Surrogate-model predictions:

Calculations on the Pm-3m LuMg(100)/Cmce KO(111) interface with ML-r2SCAN+rVV10 with HSE06 band edges (remark: this method failed a lab check) yield a Schottky barrier Φ<sub>n</sub> of 2.43 eV.